Approximate values from a learned model for known or invented materials:

- SnZnBaS4 (Fdd2, no. 43): ML-r2SCAN+rVV10 effective mass of a hole (m*_h) 1.70 mₑ
- a-S-Ge-Si-Se-Ga (29 at.% Ge, 12 at.% Si, 11 at.% Se and 10 at.% Ga, balance S): ML-HSE06 hybrid DFT (remark: a learned potential made the glass) estimated band gap excluding tail states 2.14 eV
- In0.3125Ga0.6875As0.6875P0.3125/In0.3125Al0.6875As0.125P0.875 heterojunction, strained to GaAs (001): ML-HSE06 with spin–orbit coupling (remark: this method failed a lab check) hole barrier from In0.3125Ga0.6875As0.6875P0.3125 into In0.3125Al0.6875As0.125P0.875 0.69 eV
- RbCuNpS3 (Cmcm): ML-r2SCAN meta-GGA heat of formation -1.54 eV/atom
- C28H20N6 (P-1): ML-r2SCAN+rVV10 shear modulus 5.4 GPa
- cubic ZrRu(110)/tetragonal InGaAs2(100) [zincblende (110)] Schottky contact, lattice match 4: ML-r2SCAN+rVV10 with HSE06 band edges (remark: this method failed a lab check) n-type SBH -0.21 eV
- Al3VO7 (R3): ML-r2SCAN meta-GGA mean linear CTE at 300 K 5.1 ×10⁻⁶ K⁻¹
- Ca3Au on a ZnTe(001) substrate: ML-r2SCAN meta-GGA interfacial energy per unit area (γ_int) -2.20 J/m2
- fcc silver, single vanadium impurity atom: ML-r2SCAN meta-GGA solution enthalpy referenced to the pure solute element 1.01 eV
- C8H20AgBiI5N (P-1, no. 2): ML-r2SCAN+rVV10 (remark: without LO-TO splitting) maximum zone-center phonon frequency (no LO-TO splitting) 3162 cm-1
- a-SiMgScON (22 at.% Si, 13.6 at.% Mg, 4.4 at.% Sc, 51.6 at.% O and 8.4 at.% N): an ML model of a learned potential density 2.76 g/cm3
- Sm6TeN6F2 (C2/m, no. 12): ML-r2SCAN meta-GGA (remark: 4f levels left out) estimated bandgap 1.02 eV
- Ba3Si3Au6Se8S4 (Cc, no. 9): ML-r2SCAN meta-GGA total (electronic + ionic) dielectric constant 11.8
- Os(0001)/MgTiO3(10−14) interface: ML-r2SCAN+rVV10 with HSE06 band edges n-type SBH 1.38 eV
- a-Se-Ti-Sb (24 at.% Ti and 9 at.% Sb, balance Se): ML-r2SCAN+rVV10 (remark: a learned potential made the glass) energy of formation -0.78 eV/atom
- TiLa2BaO6 (P2_1/c, no. 14), T = 300 K: ML-r2SCAN meta-GGA lattice thermal conductivity without isotope scattering 1.63 W/m·K
- ScPd3 on an AlN(000-1) substrate: ML-r2SCAN meta-GGA interfacial energy per unit area (γ_int) 1.67 J/m2
- Mo2N on an O-terminated diamond(111) substrate: ML-r2SCAN with HSE06 band edges (remark: this method failed a lab check) n-type SBH 3.55 eV
- Fe3ZnSi (P213): ML-r2SCAN meta-GGA B_0 153 GPa
- amorphous scandium zirconium oxide (Zr/(Sc+Zr) = 0.4): ML-r2SCAN meta-GGA (remark: a learned potential made the glass) static dielectric constant 22.3
- RhIrLa (P2_13, no. 198): ML-r2SCAN meta-GGA room-temperature resistivity 64 μΩ cm
- cubic PtAs2(100)/cubic LaTe(100): ML-r2SCAN+rVV10 (remark: this method failed a lab check) work of separation per unit area 1.66 J/m2
- NaMg6GaO8 (Fm-3m), O vacancy: ML-r2SCAN with HSE06 band edges (remark: further charges may be stable) (0/-1) defect level above the top of the valence band 5.96 eV
- InYS2 (R3m, no. 160): ML-r2SCAN and r2SCAN+rVV10 optical dielectric constant 7.75
- a-Te-Ga-Si (33 at.% Ga and 16 at.% Si, balance Te): ML-r2SCAN+rVV10 (remark: a learned potential made the glass) density 4.89 g/cm3
- rubidium hexafluoronickelate(IV) (P4_2/mnm, no. 136): ML-r2SCAN+U electron effective mass m* 7.5 mₑ
- titanium in platinum at 400 K: ML-r2SCAN meta-GGA grain boundary segregation free energy -0.02 eV
- cubic LiCl(100) grown on monoclinic CaTiSiO5(100): ML-r2SCAN+rVV10 with HSE06 band edges hole barrier from LiCl into CaTiSiO5 0.45 eV
- YGa2Co2Ge4Pt2 (Immm, no. 71): ML-r2SCAN meta-GGA estimated bandgap 0.00 eV
- ordered Mg0.2Zn0.8O (I-4, no. 82): ML-TASK estimated bandgap 2.69 eV
- Co3LaC2 (P6/mmm, no. 191): ML-r2SCAN meta-GGA (remark: without LO-TO splitting) maximum zone-center phonon frequency (no LO-TO splitting) 696 cm-1